* P-3m1 Mg3Sb2(10-11) on Fm-3m NaCl(110): ML-r2SCAN+rVV10 with HSE06 band edges valence band discontinuity ΔE<sub>v</sub> (positive if higher in Mg<sub>3</sub>Sb<sub>2</sub>) 4.88 eV
* CaZrO<sub>3</sub>(001) grown on SmSF(001), coincidence cell 2: ML-r2SCAN+rVV10 with HSE06 band edges (remark: 4f levels left out) valence band discontinuity ΔE<sub>v</sub> (positive if higher in CaZrO<sub>3</sub>) -1.60 eV